Surrogate-model predictions

compound & space group & system & functional & remark & result \\
\hline
rutile TiO2 & - & one I atom in place of a host O atom adjacent to the Na_i defect & ML-HSE06 & shallow levels aren't counted & ε(+4/+2) referenced to the valence band edge 0.62 eV \\
Hf0.5Zr0.5O2 in hafnia's polar orthorhombic form, with Hf and Zr in alternate (001) planes & - & Mn_int carrying total charge +1 & ML-predicted HSE06 & - & migration barrier 2.08 eV \\
rhombohedral LaAlO3 & - & Sb on La's site next to Y on La's site & ML-estimated HSE06 & shallow levels aren't counted & transition level above valence band (+2/0) 3.12 eV \\
diamond cubic Si & - & arsenic in place of one silicon atom paired with an O_Si substitution & estimated HSE06 & - & binding energy of the 0 complex 1.62 eV \\
β-Ga2O3 & - & diffusing In interstitials, q = +1 & ML-HSE06 & - & diffusion barrier 0.93 eV \\
wurtzite GaN & - & Zn replacing a Ga atom next to an extra, interstitial O atom & ML-estimated HSE06 & - & binding energy (positive if they attract) (Fermi level at the conduction band's bottom) -0.94 eV \\
monoclinic HfO2 & - & single Ti atom replacing Hf and Ta occupying one Hf site on neighbouring sites & ML-estimated HSE06 & shallow levels aren't counted & ε(+2/+1) above the valence band maximum 0.11 eV \\
C-type Sc2O3 & - & Sr substituting for Sc next to one N atom in an interstitial position & surrogate HSE06 & - & binding energy, neutral complex from neutral partners 2.47 eV \\
low quartz (SiO2) & - & nearest-neighbor pair of a Se_O substitution and a Nb atom occupying a Si site & ML-HSE06 & - & binding energy (positive if they attract) (Fermi level at the valence band's top) -0.21 eV \\
rutile SnO2 & - & substitutional Ti on the Sn sublattice beside N substituting for O & surrogate HSE06 & shallow levels aren't counted & (+5/+4) level measured from the valence band maximum 0.71 eV \\
GaP & F-43m & Ge on interstitial sites with charge 0, zinc-blende & ML-predicted HSE06 & - & migration energy 0.85 eV \\
InGaZnO4 & P2/m & nearest-neighbour pair of Fe on the Zn sublattice and Sn at a site normally held by In, an ordered alloy & ML-estimated HSE06 & - & E_B (neutral) 0 eV \\
C & Fd-3m & B migration by the interstitial mechanism, diamond-cubic, charge -2 & surrogate r2SCAN & - & migration barrier 2.67 eV \\
SiGe, ordered as zinc blende (the real alloy is random) & - & Fe on Si's site next to Sn on Si's site & surrogate HSE06 & shallow levels aren't counted & ε(+1/0) referenced to the valence band edge 0.03 eV \\
hexagonal La2O3 & - & Sn on La's site next to interstitial H & ML-estimated HSE06 & shallow levels aren't counted & thermodynamic 0/-2 level above the valence band 3.92 eV \\
4H-SiC & - & complex of one Ga atom in place of a host C atom and the Si monovacancy at nearest-neighbour separation & ML-HSE06 & - & complex binding energy with E_F at the valence band's top 3.87 eV \\
ZnO & - & B atom at an interstitial site in the -1 charge state, wurtzite & ML-predicted r2SCAN & - & migration enthalpy 1.3 eV \\
Ge-I & - & nearest-neighbor pair of a Re_Ge substitution and a P_Ge substitution & ML-HSE06 & shallow levels aren't counted & position of the +1/0 level above the VBM 0.59 eV \\
Cu2O & Pn-3m & Sb migration by the interstitial mechanism, cuprite, charge +5 & ML-predicted r2SCAN & - & hopping barrier for long-range diffusion 1.48 eV \\
monoclinic ZrO2 & - & Y on Zr's site next to interstitial Be & estimated HSE06 & shallow levels aren't counted & (+1/-1) level measured from the valence band maximum 4.48 eV \\
zinc-blende ZnTe & - & Pt_int with charge 0 & ML-r2SCAN & - & long-range migration barrier 0.52 eV \\
Al2O3 & C2/m & N migration by the interstitial mechanism, θ-phase, charge +3 & surrogate r2SCAN & - & long-range migration barrier 1.74 eV \\
zinc-blende ZnSe & - & As on Zn's site next to W on Zn's site & ML-predicted HSE06 & - & binding energy (positive if they attract) (As_Zn(0) + W_Zn(0) → As_Zn–W_Zn(0)) 0.58 eV \\
zinc-blende GaSb & - & Cu_Ga-V_Ga complex & estimated HSE06 & shallow levels aren't counted & transition level above valence band (-1/-2) 0.35 eV \\